Surrogate-model predictions

We ran estimated r2SCAN on migration of interstitial tantalum in GaAs (space group F-43m) (zinc-blende, charge +1) and found that its activation energy for migration is 1.65 eV.
When the Al_Zr-Ba_Zr complex in baddeleyite (ZrO2) is calculated with ML-predicted HSE06 (remark: shallow levels aren't counted), the -1/-3 ionization level above the VBM is 2.25 eV.
When La on the In sublattice paired with Fe occupying one In site at nearest-neighbour distance in bixbyite In2O3 is calculated with ML-estimated HSE06 (remark: shallow levels aren't counted), the ε(0/-1) above the valence band maximum is 2.5 eV.
When K at an interstitial site as a nearest neighbour of one F atom in place of a host O atom in α-quartz SiO2 is calculated with ML-HSE06 (remark: shallow levels aren't counted), the position of the +2/0 level above the VBM is 3.86 eV.
We ran ML-estimated HSE06 on a Nb atom occupying a Hf site next to Ti substituting for Hf in monoclinic HfO2 and found that its complex binding energy for total charge +1 is 0.08 eV.
When a complex of substitutional phosphorus on the gallium sublattice and a lithium atom at an interstitial site in wurtzite GaN is calculated with estimated HSE06, the stabilization energy of the pair in P_Ga(0) + Li_i(+1) → P_Ga–Li_i(+1) is 0.58 eV.
We ran ML-HSE06 on the Mn_Sn substitutional defect adjacent to Ge substituting for Sn in litharge-type SnO and found that its reaction energy gain for Ge_Sn(0) + Mn_Sn(0) → Ge_Sn–Mn_Sn(0) is 0.01 eV.
When a complex of Si on the Ga sublattice and C at a site normally held by In at nearest-neighbour separation in CuAu-I ordered InGaAs2 (an ordered alloy) is calculated with ML-HSE06, the binding energy (positive if they attract) (Fermi level at mid-gap) is -0.18 eV.
We ran surrogate HSE06 on the 1NN complex of Pd substituting for Si with an interstitial Cl atom in 4H-SiC and found that its binding energy for all-neutral constituents is 3.34 eV.
When S on O's site next to Ta on Al's site in θ-Al2O3 is calculated with ML-estimated HSE06, the complex binding energy with E_F at the valence band's top is -1.76 eV.
When the Be_Al-N_i pair in wurtzite AlN is calculated with ML-estimated HSE06, the complex binding energy for total charge -2 is 0.04 eV.
When substitutional aluminum on the gallium sublattice paired with fluorine substituting for antimony in zinc-blende GaSb is calculated with ML-estimated HSE06, the binding energy of the pair in charge state -2 is 0.54 eV.
We ran ML-r2SCAN on I on interstitial sites with charge +1 in ZrSiO4 (space group I41/amd) (zircon-type) and found that its long-range migration barrier is 0.28 eV.
We ran ML-estimated HSE06 on an extra F atom between lattice sites adjacent to one Cl atom in an interstitial position in rock-salt MgO and found that its defect-pair binding energy for Cl_i(-1) + F_i(-1) → Cl_i–F_i(-2) is 0.18 eV.
When the As_S-V_S complex in 2H-WS2 is calculated with estimated HSE06, the complex binding energy for total charge 0 is 0.37 eV.
We ran estimated HSE06 on a nearest-neighbor pair of a vacant Si site and a Re atom occupying a Si site in HfSiO4 (space group I41/amd) and found that its binding energy (positive if they attract) (Re_Si(+3) + v_Si(0) → Re_Si–v_Si(+3)) is 0.09 eV.
When Ba on Zn's site next to Cl on O's site in B4 ZnO is calculated with ML-predicted HSE06, the binding energy of the complex formed via Ba_Zn(0) + Cl_O(+1) → Ba_Zn–Cl_O(+1) is 0.03 eV.
We ran surrogate HSE06 on an extra H atom between lattice sites and one Se atom in place of a host Si atom on neighbouring sites in silicon and found that its binding energy (positive if they attract) (Se_Si(+1) + H_i(-1) → Se_Si–H_i(0)) is 1.42 eV.
We ran surrogate HSE06 on Mg on Ti's site next to interstitial Cu in anatase (TiO2) and found that its complex binding energy with E_F at the conduction band's bottom is 0.41 eV.
We ran surrogate HSE06 on a nearest-neighbor pair of interstitial nickel and cadmium on the aluminum site in zinc-blende AlAs and found that its equilibrium binding energy at mid-gap is 0.19 eV.
We ran ML-HSE06 on the V_Te defect as a nearest neighbour of the B-on-Cd substitution in zinc-blende CdTe and found that its binding energy of the pair in charge state +3 is -0.56 eV.
When Ta occupying one Sc site and the Cu_i defect on neighbouring sites in cubic Sc2O3 is calculated with estimated HSE06, the binding energy (positive if they attract) (Ta_Sc(+2) + Cu_i(+2) → Ta_Sc–Cu_i(+4)) is -0.87 eV.
We ran ML-predicted r2SCAN on interstitial Mn atoms [0] in cuprite Cu2O and found that its activation energy for migration is 0.28 eV.
We ran ML-estimated HSE06 on the P-on-Si substitution paired with interstitial N at nearest-neighbour distance in beta-Si3N4 and found that its binding energy (positive if they attract) (Fermi level at the valence band's top) is -0.92 eV.